Estimated by a model fitted to DFT

| Crystal | Method | Remark | Work of separation [J/m2] |
|---|---|---|---|
| Fm-3m Co2FeAl(100) on Fm-3m Ir2P(100) | ML-predicted r2SCAN+rVV10 | - | 6.28 |
| half-Heusler LiAlSi(110) on zinc-blende BeTe(110) | ML-predicted r2SCAN+rVV10 | - | 1.44 |
| I4/m Nb5Te4(110) on R-3m Y2C(0001) | ML-predicted r2SCAN+rVV10 | - | 1.71 |
| MoSi2-type TaNi<sub>2</sub>(110) on orthorhombic CaAg(010) | ML-predicted r2SCAN+rVV10 | - | 2.38 |
| hexagonal V<sub>2</sub>AlC(0001) on trigonal CaMg<sub>2</sub>Sb<sub>2</sub>(0001) | ML-predicted r2SCAN+rVV10 | this method failed a lab check: work of separation | 2.25 |
| cubic ZrMo<sub>2</sub>(110) on cubic La<sub>2</sub>Hf<sub>2</sub>O<sub>7</sub>(110) | ML-predicted r2SCAN+rVV10 | this method failed a lab check: work of separation | 1.45 |
| tetragonal CoPt(001) on cubic AgCl(100) | ML-predicted r2SCAN+rVV10 | this method failed a lab check: work of separation | 1.34 |
| Im-3m Fe(111) on R-3m MoB2(01-12) | ML-predicted r2SCAN+rVV10 | - | 4 |
| orthorhombic Ti<sub>9</sub>Se<sub>2</sub>(010) on cubic TmMg(110) | ML-predicted r2SCAN+rVV10 | - | 2.26 |
| hexagonal AuSn(10-11) on hexagonal TiB<sub>2</sub>(10-12) | ML-predicted r2SCAN+rVV10 | - | 2.72 |
| film of Zn(0001) on PtSi(111) | ML-predicted r2SCAN+rVV10 | this method has passed no lab check, and failed one on pairs that react | 1.78 |
| orthorhombic V<sub>2</sub>B<sub>3</sub>(111) on orthorhombic Nb<sub>3</sub>B<sub>4</sub>(001) | ML-predicted r2SCAN+rVV10 | - | 4.23 |